ML-r2SCAN gives monoclinic Mg2Ru3O8 (No. 12) an average volume per atom of 11 Å3/atom.
ML-r2SCAN predicts that cubic TmTa3Ir12 (No. 221) has a r.m.s. Fermi speed of 5.8 ×10⁵ m/s.